Properties predicted by machine learning for known or invented materials:

At the ML-r²SCAN level, Hf4AlZn3 (P4/mmm) shows a bulk modulus of 121 GPa.